Estimates, from a fitted model

For each compound: ML-estimated thermal conductivity [W/(m K)]; ML-estimated melting point [K]; ML-estimated volume per atom [Å³/atom]; ML-estimated characteristic Debye temperature [K]
Bi2Ni | 18, 821, 23.3, 158
Ag2PdS2 | 0.67, 1034, 18.30, 172
CuCrGeS4 | 1.2, 1148, 17.95, 336
SnFPbBiS3 | 0.59, 988, 23.3, 198
Si2Rh | 42, 1582, 14.69, 391
TbYO3 | 3.1, 2466, 14.36, 446
BiRb9Te6 | 0.53, 1004, 44.5, 124
ZrLa2Te5 | 1.0, 1763, 29.8, 212